ML estimates for materials that may not exist (not first-principles results).

When orthorhombic LiPr2(SeO4)2F3 (Pmn21, No. 31) is calculated with ML-HSE06 (remark: 4f levels left out), the predicted band gap is 6.5 eV. We ran ML-HSE06 on Lu3O3N (P63/m) and found that its predicted band gap is 3.0 eV. We ran ML-HSE06 on monoclinic C2H4CdIN5 (P21, No. 4) and found that its predicted band gap is 4.6 eV. When monoclinic InTeI (P21/c, No. 14) is calculated with ML-HSE06, the predicted band gap is 2.4 eV.